{"formula": "La6Zn5Sb", "sg": "P2/m", "xc": "ML-r²SCAN", "volume-normalised absorption cross-section of a small spherical particle in water over 400–700 nm [μm²/μm³]": 18.4}
{"formula": "TlSc4In6AlS18", "sg": "Pm", "case": "neutral S vacancy", "xc": "ML-HSE06+D3", "total magnetic moment change ΔM upon vacancy formation [μB]": -0.002}
{"formula": "Fm-3m KH(100) on R-3m CdCl2(0001)", "xc": "ML-r²SCAN+rVV10 with HSE06 band edges", "conduction-band edge of KH above that of CdCl2 [eV]": 3.67}
{"formula": "Be3RuPt2", "sg": "Imma", "xc": "ML-r²SCAN", "spin polarization of the current [%]": 2}
{"formula": "Pt7AuSe2", "sg": "I4/mmm", "xc": "ML-r²SCAN", "electronic density of states N(EF) with SO coupling [per eV per atom]": 0.67}
{"formula": "Cs3K2Rh5F20", "sg": "P2_1/m", "xc": "ML-r²SCAN", "density of states effective mass for electrons [mₑ]": 11.6}
{"formula": "SrTi4(PO4)6", "sg": "P-1", "xc": "ML-r²SCAN+U", "highest lattice vibrational frequency [cm-1]": 1264}
{"formula": "Gd5V2O12", "sg": "C2", "xc": "ML-r²SCAN+U", "universal anisotropy index A^U": 0.219}
{"formula": "CoPd2Te6", "sg": "C2/m", "xc": "ML-r²SCAN+rVV10", "CIE L*": 81.8}
{"formula": "RaSn2O3", "sg": "C2/c", "case": "(110) surface, from the bulk band edges", "xc": "ML-HSE06", "electron affinity [eV]": 2.39}
{"formula": "Al2Ga4Ge2B2Ru5", "sg": "P-6m2", "xc": "ML-r²SCAN", "d ln M/d ln V": 2.83}
{"formula": "ZnGaPS", "sg": "C2", "xc": "ML-r²SCAN", "glass limit of κ_lat [W/m·K]": 0.94}
{"formula": "Ti2RhPd9", "sg": "P4/mmm", "xc": "ML-r²SCAN", "E_coh [eV atom⁻¹]": 4.73}
{"formula": "NiRh5Pt6", "sg": "P2/m", "xc": "ML-r²SCAN", "elastic tensor component C12 [GPa]": 197}
{"formula": "K7O2Br3", "sg": "P2_1", "xc": "ML-r²SCAN+rVV10 shifted to the HSE06 gap", "Δn(589 nm)": 0.0233}
{"formula": "Sr3LaTiIn16Ag3", "sg": "Amm2", "xc": "ML-PBEsol", "E [GPa]": 62}
{"formula": "C26H24P6O4", "sg": "P-1", "xc": "ML-r²SCAN + spin-orbit coupling", "k-linear spin-splitting coefficient of the valence band [eV Å]": 0.0000}
{"formula": "MgNb3O8", "sg": "Cm", "xc": "ML-r²SCAN", "volume per atom [A^3/atom]": 13.5}
{"formula": "LaZnSi", "sg": "P6_3/mmc", "xc": "ML-r²SCAN", "elastic tensor component C11 [GPa]": 173}
{"formula": "Na3SrBiSe3O11", "sg": "P31m", "xc": "ML-r²SCAN", "sub-bandgap reflectance": 0.077}
{"formula": "Fe6Al2C", "sg": "P2", "xc": "ML-r²SCAN", "absorptive part of the interband relative permittivity at 3 eV": 13.8}
{"formula": "Zn2OS", "sg": "I-42d", "xc": "ML-r²SCAN", "largest effective e31 of a substrate-clamped film [C/m²]": 0.46}
{"formula": "AcBiSb2", "sg": "P4/mmm", "xc": "ML-r²SCAN+rVV10", "bulk modulus −V(∂P/∂V) [GPa]": 57}
{"formula": "Ca3YRhO6", "sg": "R-3c", "xc": "ML-r²SCAN", "E(VB) − E(VB−1) [eV]": 0.002}